Neural-network predictions for known or invented materials

TiSn2O6 (Cmmm) was studied in ML-HSE06, where its high-frequency dielectric constant equals 4.47. SrB4S7 (C2/c) was studied in ML-r2SCAN, where its r2SCAN electronic dielectric constant equals 5.59. GaPN2 (Pna2_1) was studied in ML-r2SCAN, where its high-frequency dielectric constant equals 5.73. Within ML-r2SCAN, Y8Nb7Cu7O32 (Imm2) is found to have a r2SCAN electronic dielectric constant of 6.30. Within ML-HSE06, HgAg2GeTeSe3 (P1) is found to have a high-frequency dielectric constant of 8.8. Within ML-r2SCAN, cryolite-type potassium hexafluoroyttrate (P2_1/c) is found to have a r2SCAN electronic dielectric constant of 1.94. magnesium dititanate (C2/c) was studied in ML-r2SCAN, where its high-frequency dielectric constant equals 5.17. indium(III) arsenate (Cmcm) was studied in ML-r2SCAN, where its high-frequency dielectric constant equals 3.43. LaTiNbO6 (P312) was studied in ML-HSE06, on the structure from r²SCAN+U, where its high-frequency dielectric constant equals 4.43. Within ML-r²SCANh, In4Se3S (P31c) is found to have a high-frequency dielectric constant of 6.57. Sr2AmNbO6 (P2_1/c) was studied in ML-r2SCAN, where its r2SCAN electronic dielectric constant equals 5.07. Within ML-HSE06, nickel(II) orthosilicate olivine is found to have a high-frequency dielectric constant of 3.49.